# Surrogate-model predictions for possibly hypothetical materials

With ML-r2SCAN meta-GGA, we obtain for the (100) surface of HfNbN3 [Pnma] an ionization energy of 5.81 eV.